# A fitted model's guesses for real and hypothetical materials

When the Al<sub>0.5625</sub>Ga<sub>0.4375</sub>As/In<sub>0.0625</sub>Al<sub>0.1875</sub>Ga<sub>0.75</sub>As<sub>0.8125</sub>Sb<sub>0.1875</sub> heterojunction on a (110) Ge substrate is calculated with ML-HSE06 with spin–orbit coupling (remark: this method failed a lab check), the electron barrier from the first layer into the second is -0.19 eV.
We ran ML-HSE06 with spin–orbit coupling on In0.625Al0.375As0.875Sb0.125/InAs0.8125P0.1875 on InAs0.625P0.375(001) (remark: this method failed a lab check) and found that its electron barrier from the first layer into the second is -0.39 eV.
When the In<sub>0.125</sub>Ga<sub>0.875</sub>P<sub>0.75</sub>Sb<sub>0.25</sub>/In<sub>0.5625</sub>Ga<sub>0.4375</sub>As<sub>0.625</sub>P<sub>0.375</sub> heterojunction on a (001) GaAs substrate is calculated with ML-HSE06 with spin–orbit coupling (remark: this method failed a lab check), the electron barrier from the first layer into the second is -0.53 eV.
We ran ML-HSE06 with spin–orbit coupling on ZnSe/Zn0.4375Cd0.5625S on Ge(110) (remark: this method failed a lab check) and found that its electron barrier from the first layer into the second is -0.41 eV.
When In0.4375Ga0.5625As/In0.875Ga0.125P on InAs(001) is calculated with ML-HSE06 with spin–orbit coupling (remark: this method failed a lab check), the electron barrier from the first layer into the second is 0.38 eV.
We ran ML-HSE06 with spin–orbit coupling on the GaAs<sub>0.6875</sub>P<sub>0.3125</sub>/In<sub>0.125</sub>Ga<sub>0.875</sub>As heterojunction on a (001) GaAs<sub>0.9375</sub>P<sub>0.0625</sub> substrate (remark: this method failed a lab check) and found that its electron barrier from the first layer into the second is -0.33 eV.
When the Al<sub>0.0625</sub>Ga<sub>0.9375</sub>As<sub>0.4375</sub>Sb<sub>0.5625</sub>/In<sub>0.375</sub>Ga<sub>0.625</sub>As heterojunction on a (001) InAs substrate is calculated with ML-HSE06 with spin–orbit coupling (remark: this method failed a lab check), the electron barrier from the first layer into the second is -0.46 eV.
When the In<sub>0.9375</sub>Ga<sub>0.0625</sub>As/In<sub>0.25</sub>Al<sub>0.75</sub>As<sub>0.6875</sub>Sb<sub>0.3125</sub> heterojunction on a (001) InP substrate is calculated with ML-HSE06 with spin–orbit coupling (remark: this method failed a lab check), the electron barrier from the first layer into the second is 1.12 eV.